- FeAs on BAs(001): ML-r2SCAN energy per unit interface area 1.3 J/m²